Rough figures, taken from calculations and perturbed at random

| crystal | symmetry | system | theory | remark | result |
|---|---|---|---|---|---|
| θ-Al2O3 | - | vacancy-mediated Mg diffusion on the Al sublattice, 4- charge state | approximate HSE06 | - | migration barrier E_m in the [0 1 0] direction 2.54 eV |
| m-ZrO2 | - | point defect Sr_Zr | approximate HSE06 | the host may rearrange around Sr_Zr(0) | (0/-2) level relative to the valence band maximum 0.91 eV |
| m-HfO2 | - | (Sr_Hf + Cu_i) complex | approximate HSE06 | - | (0/-1) level relative to the valence band maximum 3.06 eV |
| alpha-quartz SiO2 | P3221 | N on O's site next to P on Si's site | approximate HSE06 | the host may rearrange around N_O–P_Si(-2) | (0/-2) level's depth below the conduction band minimum 0.49 eV |
| AlAs | F-43m | Hf migration by the vacancy mechanism, zinc-blende, on Al's site, paired with a vacancy of Al, charge -2 | approximate r2SCAN | - | migration barrier for 3D diffusion 1.48 eV |
| Si | - | (Ga_Si + Se_Si) complex | approximate HSE06 | - | pairing energy for neutral pair from neutral constituents (positive = bound) 1.67 eV |
| AlN | - | (B_Al + V_N) complex | approximate HSE06 | B_Al–v_N can rearrange into a lower defect | (+2/+1) level relative to the valence band maximum 1.58 eV |
| 4H-SiC | P63mc | B on Si's site next to Ge on Si's site | approximate HSE06 | at or just beyond a band edge in HSE06 | (+1/0) level relative to the valence band maximum 0.18 eV |
| wurtzite BeO | - | diffusion of interstitial Mg, 2+ charge state | approximate r2SCAN | In r2SCAN a form with the displaced host atom further from the guest, or the host further rearranged, lies up to 0.2 eV below the lowest compact form | (0 0 1) in-plane migration barrier 0.52 eV |
| bixbyite In2O3 | Ia-3 | N on O's site next to Si on In's site | approximate HSE06 | the host may rearrange around N_O–Si_In(+2) | (+3/+2) level relative to the valence band maximum 1.26 eV |
| InP | F-43m | B migration by the interstitial mechanism, zinc-blende, charge +3 | approximate r2SCAN | The lowest form's or the saddle's largest moves, in the smaller cell and then in HSE06, add up to over 0.8 Å, so HSE06's value is less sure | migration barrier for 3D diffusion 1.98 eV |
| GaN | - | (Ca_Ga + V_Ga) complex | approximate HSE06 | the host may rearrange around Ca_Ga–v_Ga(0); Ca_Ga–v_Ga can rearrange into a lower defect | pairing energy for neutral pair from neutral constituents (positive = bound) 2.09 eV |